Estimated by a model fitted to DFT

Within surrogate HSE06, In on Ga's site next to interstitial Cl in wurtzite GaN [P63mc] (remark: shallow levels aren't counted) is found to have a transition level below conduction band (+1/0) of 0.9 eV.
Ta_i diffusion in ordered crystalline IGZO (4+ charge state) was studied in ML-HSE06, where its migration barrier equals 1.4 eV.
The Mo_Ti–N_i complex in anatase titanium dioxide [No. 141] was studied in ML-HSE06, where its binding energy (positive if they attract) (Mo_Ti(+2) + N_i(+1) → Mo_Ti–N_i(+3)) equals -0.03 eV.
Within ML-r²SCAN, Mo_i diffusion in tetragonal tin monoxide (2+ charge state) is found to have a migration barrier of 0.99 eV.
Within surrogate HSE06, interstitial Cl next to interstitial Cl in MgO [Fm-3m] is found to have a binding energy (positive if they attract) (Cl_i(-1) + Cl_i(0) → Cl_i–Cl_i(-1)) of 0.69 eV.
Within surrogate HSE06, the F_O–W_Zr complex in baddeleyite (zirconia) is found to have a binding energy (positive if they attract) (Fermi level at mid-gap) of -0.38 eV.
The Se_Si–Li_i complex in c-silicon was studied in surrogate HSE06 (remark: shallow levels aren't counted), where its transition level above valence band (+1/0) equals 1.09 eV.
The Mo_Ga–H_i complex in β-gallium oxide was studied in ML-estimated HSE06, where its binding energy (positive if they attract) (Mo_Ga(+2) + H_i(+1) → Mo_Ga–H_i(+3)) equals -0.72 eV.